# A fitted model's guesses (not calculations)

an ML model of a dielectric-dependent hybrid + spin-orbit coupling run on β-AlGaO3/β-AlIn0.25Ga0.75O3 on β-Al1.5In0.25Ga0.25O3(010) (remark: this method failed a lab check) finished: hole barrier from the first layer into the second = 0.1 eV